formula	symmetry	case	method	remark	result
SnS2O7	P21/c, monoclinic	-	ML-r2SCAN	-	CBM effective mass 1.99 m_e
GeSn2N4	P-3c1	-	ML-r2SCAN	-	G-modulus 92 GPa
MgInAsTe	R3m, rhombohedral	-	ML-r²SCAN+rVV10	without LO-TO splitting	top zone-centre optical mode 280 cm^-1
TbZrAl2	P-1, triclinic	-	ML-r2SCAN	-	bulk elastic modulus 85 GPa
OsB2 on 6H-SiC(0001)	-	-	ML-r²SCAN with HSE06 band edges	this method failed a lab check	electron Schottky barrier 1.38 eV
interface of AgTaO3 with YLuO3 grown on SrTiO3(001)	-	-	an ML model of a dielectric-dependent hybrid with spin–orbit coupling	this method failed a lab check	conduction band discontinuity ΔE_c (positive if higher in YLuO3) 3.10 eV
amorphous Si80Sc14Al6 oxide	-	-	ML-r2SCAN	a learned potential made the glass	estimated bandgap energy with band tails included 4.56 eV
W(110) on Li3PO4(010) (lithiophosphate structure)	-	-	ML-r²SCAN+rVV10	this method failed a lab check	interface separation energy 0.74 J m⁻²
AlBi2AsRh8	Immm, orthorhombic	-	ML-r2SCAN	-	formation energy from the elements -0.27 eV/atom
CsLiSeCl6	P312, trigonal	V_Cl center	ML-r²SCAN+rVV10 with HSE06 band edges	further charges may be stable	donor level (0/+) above E_v 1.81 eV
SrTe2	Pa-3, cubic	Li_Sr center	ML-r²SCAN+rVV10 with HSE06 band edges	further charges may be stable	donor level (0/+) above E_v 0.23 eV
La3Co7C2	R-3m	-	an ML model of the bands' velocities (r²SCAN, with PBEsol's spin-orbit correction)	-	unscreened plasma frequency ω_p from the r²SCAN functional 1.53 eV